Within ML-r²SCAN, Cu3Ni8Ru9 (space group I4/mmm) is found to have a bulk resistivity at room temperature of 28.1 micro-ohm cm.
Within ML-r²SCAN, amorphous C76Sr13Ca11 oxynitride with 18% N (remark: a learned potential made the glass) is found to have an εs of 8.2.
ZrScVCu4Pd5 (space group Pmm2) was studied in ML-HSE, where its predicted Eg equals 0.00 eV.
amorphous Se0.63Ge0.3In0.07 was studied in ML-r2SCAN with HSE06's shift (remark: a learned potential made the glass; this method failed a lab check), where its predicted Tauc-plot optical bandgap equals 1.44 eV.
Within ML-HSE, the (001) surface of Ta2O5 (space group C2) (from the bulk band edges) is found to have an IP of 9.75 eV.
a largely disordered Mg3Ba gate electrode on amorphous HfO2 was studied in ML-r²SCAN (remark: a learned potential made the glass; this method failed a lab check), where its eWF equals 3.22 eV.
Within ML-r²SCAN, CeNiAg (space group C2/m) is found to have a shear modulus of 24.5 GPa.
Within ML-r2SCAN with HSE06's shift, amorphous Hf0.63Si0.23Al0.14O1.93 (remark: a learned potential made the glass; this method failed a lab check) is found to have a predicted Tauc-plot optical bandgap of 5.76 eV.
Within ML-HSE, NaGa3Cr8Se16 (space group P-4m2) is found to have a predicted Eg of 0.00 eV.
a bcc Ra(110)/cubic BAs(100) stack was studied in ML-r2SCAN+rVV10 (remark: this method failed a lab check), where its work of interfacial separation equals 1.86 J m-2.
Within ML-r²SCAN, a film of Ni2In on 3C-SiC(110) is found to have an interfacial energy γ of 1.36 J m-2.
Within ML-r2SCAN+rVV10, the (42-1) surface of TlNdW2O8 (space group C2/c) (remark: 4f levels left out) is found to have an IP of 6.93 eV.
Within ML-r2SCAN+rVV10, CsTlCdCl4 (space group P21/m) is found to have a heat of formation of -1.61 eV/atom.
Migration of the O interstitial in YAu3O3 (space group R-3c) (ion charge: -2, path: the easiest) was studied in ML-HSE06 on a learned potential's paths, where its E_mig equals 0.88 eV.
Within ML-r2SCAN+rVV10 with HSE06 band edges, CuPd(110)/Ca-terminated orthorhombic perovskite-type CaSnO3(010) is found to have a barrier height ΦBn of 1.05 eV.
Within ML-r²SCAN, Ba3Al2MoO9 (space group P-3m1) (remark: without LO-TO splitting) is found to have a highest-frequency Γ mode without LO–TO splitting of 783 cm⁻¹.